Surrogate-model predictions

According to surrogate r2SCAN+rVV10, V(110) on Al-ended Ti2AlN(0001) (211 MAX structure) (remark: this method has passed no lab check, and failed one on pairs that react) has a work of separation of 4 J m-2.
According to surrogate r2SCAN+rVV10, MgCu2(110) grown on Ba3As14(010) (remark: this method failed a lab check: work of separation) has a work of separation of 1.61 J m-2.
At the surrogate r2SCAN+rVV10 level, I4/mmm In(001) on I41/a SrMoO4(001) (remark: this method failed a lab check: work of separation) shows a work of separation of 0.36 J m-2.
At the surrogate r2SCAN+rVV10 level, Bi2OS2(001) grown on RbBr(100) shows a work of separation of 0.23 J m-2.